amorphous As57La43 oxide was studied in ML-r2SCAN+rVV10 (remark: a learned potential made the glass), where its density (d) equals 5.22 g cm⁻³.
Se51Te34Ta15 glass was studied in ML-r2SCAN+rVV10 (remark: a learned potential made the glass), where its density (d) equals 5.60 g cm⁻³.
Within ML-r2SCAN+rVV10, Y2O3–B2O3–ZrO2 glass (40.2 mol% Y2O3, 30.8 mol% B2O3, 29.1 mol% ZrO2) (remark: a learned potential made the glass) is found to have a density (d) of 4.47 g cm⁻³.
Within ML-DFT (r2SCAN), amorphous Co76Bi17B7 (remark: a learned potential made the glass) is found to have a density (d) of 9.44 g cm⁻³.
Within ML-r2SCAN+rVV10, Se59Ge26As15 glass (remark: a learned potential made the glass) is found to have a density (d) of 4.24 g cm⁻³.
amorphous Cu91P7C2 was studied in ML-DFT (r2SCAN) (remark: a learned potential made the glass), where its density (d) equals 8.34 g cm⁻³.
W0.94Ca0.06O1.82N0.71 glass was studied in ML-r2SCAN+rVV10 (remark: a learned potential made the glass), where its density (d) equals 6.74 g cm⁻³.
Within ML-r2SCAN+rVV10, Se41Ge39In11Sb9 glass (remark: a learned potential made the glass) is found to have a density (d) of 5.23 g cm⁻³.